Learned estimates of DFT results for known or invented materials

We ran ML-r²SCAN and r²SCAN+rVV10 on SrCa2As2 (strontium calcium arsenide) [P-3m1] and found that its sub-bandgap reflectance is 0.19.
We ran ML-r²SCAN+U and HSE06 on Mg3Mn2Si4O14 [C2/c] and found that its sub-bandgap reflectance is 0.07.
We ran ML-r²SCAN on V2MgAg2SrO8 [P-3] and found that its sub-bandgap reflectance is 0.12.
We ran ML-r²SCAN on Ba2La2O5 (barium lanthanum oxide) [Pnma] and found that its sub-bandgap reflectance is 0.10.
When Nb3SeI7 [P3m1] is calculated with ML-r²SCAN and r²SCAN+rVV10, the sub-bandgap reflectance is 0.24.
We ran ML-HSE on InPr4Te3I4N [P2_1/m] and found that its sub-bandgap reflectance is 0.21.
We ran ML-HSE on Cu2BaSi2O7 [Cmcm] and found that its sub-bandgap reflectance is 0.08.
When Sr2CuF6 (strontium copper fluoride) [Cmce] is calculated with ML-r²SCAN and HSE06, the sub-bandgap reflectance is 0.036.